Surrogate-model predictions

surrogate r²SCAN+rVV10 gives cubic Nb(110)/cubic Nb3Sn(110) a separation work of 4.33 J/m².